O and V on each other's sites in V2O3 [P-1] (charge: 0) was studied in ML-r2SCAN+U, where its energy to exchange two nearby atoms equals 8.19 eV. Within ML-r2SCAN meta-GGA, one nitrogen and one selenium atom with their lattice sites swapped in monoclinic CuSeCN [Cm] (charge: 0) is found to have an energy to exchange two nearby atoms of 1.52 eV. Within ML-r2SCAN meta-GGA, one aluminum and one vanadium atom with their lattice sites swapped in cubic Al4V [Im-3m] (charge: 0) is found to have an energy to exchange two nearby atoms of 1.71 eV. Within ML-r2SCAN meta-GGA, Ru and Mn on each other's sites in Mn3Ru [P63/mmc] (charge: 0) is found to have an energy to exchange two nearby atoms of 0.04 eV.